Machine-learning estimates for known or invented materials (not simulated directly)

Calculations on tantalum trifluoride (TaF3) [P6cc, hexagonal] (at T = 300 K) with ML-r²SCAN+U+rVV10 yield a phonon thermal diffusivity Dph of 3.6 mm²/s.